ML estimates for real and hypothetical materials

* Cr2GaN in P63/mmc: ML-DFT-r2SCAN ΔEf -0.42 eV/atom
* KNaAl2P4S14 in C2: ML-HSEsol high-frequency dielectric constant 4.15